| crystal | space group | theory | remark | predicted band gap [eV] |
|---|---|---|---|---|
| Ag2InPS4 | P1 | ML-DFT-r2SCAN | - | 1.46 |
| RbTm2Ag3Te5 | Cmcm | ML-DFT-r2SCAN | 4f levels left out | 1.30 |
| YZnCl5 | C2/c | ML-r2SCAN+rVV10 | - | 4.71 |
| Zr4Ti8Cu3Si2Sn2 | Pmn21 | ML-DFT-r2SCAN | - | 0.00 |
| RbBr | Cmcm | ML-DFT-r2SCAN | - | 4.84 |
| Mo10H6F2N4 | P-1 | ML-r2SCAN+rVV10 | - | 0.00 |
| CaFe2O2 | P21/m | ML-DFT-r2SCAN | - | 0.00 |
| Hf2CaO | R-3m | ML-r2SCAN+rVV10 | - | 0.00 |
| Sr2Au4Sb3As | P-4m2 | ML-r2SCAN+rVV10 | - | 0.00 |
| KRbAuO | P3 | ML-r2SCAN+rVV10 | - | 0.47 |
| La2Pt4GaSb3 | P-4m2 | ML-DFT-r2SCAN | - | 0.00 |
| Ta3VS6 | P63/mmc | ML-r2SCAN+D4 | - | 0.00 |
| Nb6Sn3C4 | P63/mmc | ML-DFT-r2SCAN | - | 0.00 |
| DyCaAg4 | Imm2 | ML-DFT-r2SCAN | 4f levels left out | 0.00 |
| Bi2SnSe4 | P-1 | ML-r2SCAN+rVV10 | - | 0.55 |
| TiVN2 | R3m | ML-DFT-r2SCAN | - | 0.00 |